ML-r2SCAN with HSE06 band edges predicts that the Mg_Ga defect in Al2Ga3Bi4Cl3O12 in No. 13 (under the most favorable growth conditions for the defect) (remark: further charges may be stable) has a formation energy with Fermi level in mid gap of 0.43 eV.
ML-DFT (r2SCAN) predicts that a neutral B vacancy in Ni2Rh4Al2B in I4/mmm (B-rich) has a defect formation energy of 1.63 eV.
ML-hybrid DFT (HSE06) predicts that the P_i defect in BPH5 in No. 2 (remark: further charges may be stable) has a transition level above valence band (+1/0) of 3.15 eV.
ML-hybrid DFT (HSE06) predicts that the Co_Mg defect in Mg5CdO6 in No. 12 (remark: further charges may be stable) has a transition level above valence band (0/-1) of 4.21 eV.
ML-DFT (r2SCAN) predicts that LaTiF7 in P21 has a bulk modulus of 39.7 GPa.
ML-DFT (PBEsol) predicts that Ca2Rh in No. 123 has a shear modulus of 19.0 GPa.
ML-r2SCAN+rVV10 gives SrAg2SnSe2S2 in C2 an estimated band gap of 0.39 eV.
ML-r2SCAN+rVV10 predicts that a film of Co (0001) on ZrN (110) (remark: this method failed a lab check) has a work of separation of 3.41 J/m².
ML-DFT (r2SCAN) predicts that melt-quenched amorphous Mo0.74N0.15P0.11 (remark: a learned potential made the glass) has a formation energy of -0.05 eV/atom.
ML-DFT (r2SCAN) predicts that Ba2V2Zn2O9 in No. 146 has a hole mass of 4.8 m_e.
ML-DFT (r2SCAN) gives Ca3IrO5 in No. 54 an energy of formation of -2.42 eV per atom.
ML-r2SCAN+rVV10 with HSE06 band edges gives single-layer MoSi2N4 in contact with Bi (0001) (remark: this method failed a lab check) an electron barrier of 0.30 eV.
ML-r2SCAN+rVV10 with HSE06 band edges predicts that the Se_Ga defect in gallium(III) selenide in No. 67 (remark: further charges may be stable) has a transition level above valence band (0/-1) of 0.76 eV.
ML-DFT (r2SCAN) predicts that AcLaNpInO8 in No. 10 has an energy of formation of -3.00 eV per atom.
ML-r2SCAN+rVV10 gives P6222 NbGe2(10-11) on Pmn21 Te2SO7(010) (remark: this method failed a lab check) a work of separation of 0.33 J/m².
ML-DFT (r2SCAN) predicts that KC3O5N4H in No. 2 has a static permittivity of 4.72.
ML-DFT (r2SCAN) gives Li12Sc6Nb4Cd3Mo2O27 in No. 148 an energy of formation of -2.63 eV per atom.
ML-r2SCAN+U and HSE06 predicts that iron dihydride in No. 136 has a static permittivity of 13.9.
an ML model of a dielectric-dependent hybrid+SOC gives the KTaO3/PbGeO3 interface, coherently strained to (001)-oriented KTaO3 (remark: this method failed a lab check) a hole barrier from the first layer into the second of -0.98 eV.
ML-PBE0 gives MnCrCo2O6 in No. 4 (remark: without LO-TO splitting) a top optical phonon of 696 cm⁻¹.
ML-HSE06+SOC predicts that the AlAs0.375Sb0.625/In0.6875Al0.1875Ga0.125As interface, coherently strained to (001)-oriented InP (remark: this method failed a lab check) has an electron barrier from the first layer into the second of -0.80 eV.
ML-DFT (r2SCAN) predicts that Li7Zr5BiP14 in No. 2 has an estimated band gap of 0.07 eV.
an ML model of a learned potential predicts that amorphous Al44As34Ta18Ti4 oxide has a density of 4.10 g/cm³.
ML-DFT (r2SCAN) gives BeB12H12 in No. 148 a mean electron mass of 1.23 electron masses.